crystal	symmetry	system	method	remark	result
tetragonal Zr₂Si(101) on orthorhombic PdS₂(001)	-	-	ML-r²SCAN+rVV10 with HSE06 band edges	this method failed a lab check	electron barrier 0.42 eV
Y₃Pt on SiO₂	-	-	ML-DFT-r2SCAN	a learned potential made the glass	unrelaxed work of separation 3.08 J/m²
Y2Pt3Cu	P63/mmc	(20-21) surface	ML-DFT-r2SCAN	-	work function 3.59 eV
HfPd2Au3	C2/m	-	ML-DFT-r2SCAN	-	energy of formation -0.49 eV per atom